Properties predicted by machine learning for materials that may not exist (not first-principles results).

Task: estimate the ML-r2SCAN+U shifted to the HSE06 gap result for TlTiP2O7 in P21/c.
Answer: ideal solar conversion efficiency of a 0.5 micron thick PV cell without phonon-assisted absorption 0.8 %

Q: What does ML-r2SCAN+rVV10 shifted to the HSE06 gap give for KPuHBr6 in P1?
A: The ideal solar conversion efficiency of a 0.5 micron thick PV cell without phonon-assisted absorption is 19.1 %.

Q: What does ML-r2SCAN shifted to the HSE06 gap give for SrFe2Ti2O8 in P-3?
A: The ideal solar conversion efficiency of a 0.5 micron thick PV cell without phonon-assisted absorption is 0.0 %.

Q: What does ML-r2SCAN+rVV10 shifted to the HSE06 gap give for C4H10Cl4O2W in P1?
A: The ideal solar conversion efficiency of a 0.5 micron thick PV cell without phonon-assisted absorption is 7.8 %.

Task: estimate the ML-r2SCAN shifted to the HSE06 gap result for NaYO2 in I41/amd.
Answer: ideal solar conversion efficiency of a 0.5 micron thick PV cell without phonon-assisted absorption 0.0 %

Task: estimate the ML-r2SCAN shifted to the HSE06 gap result for La3TbBeS7 in P63.
Answer: ideal solar conversion efficiency of a 0.5 micron thick PV cell without phonon-assisted absorption 5.1 %

Task: estimate the ML-r2SCAN+rVV10 shifted to the HSE06 gap result for ZrHTeCl in R3m.
Answer: ideal solar conversion efficiency of a 0.5 micron thick PV cell without phonon-assisted absorption 10.6 %

Q: What does ML-r2SCAN shifted to the HSE06 gap + SOC give for Li2BiWO4(PaO4) in Ibca?
A: The ideal solar conversion efficiency of a 0.5 micron thick PV cell without phonon-assisted absorption is 0.1 %.